{"compound": "BeIn6MoO14", "space_group": "P-1", "method": "ML-DD-RSH-CAM with spin-orbit coupling", "predicted bandgap [eV]": 3.60}